# ML estimates for real and hypothetical materials (not simulated directly)

hexagonal Rh3GaB(0001) in #194
functional: ML-RPBE
hydrogen adsorption energy calculated with the RPBE functional: -0.42 eV

cubic Cu8Se5S(110) in #216
functional: ML-RPBE
RPBE-calculated adsorption energy E_ads for CO: -0.56 eV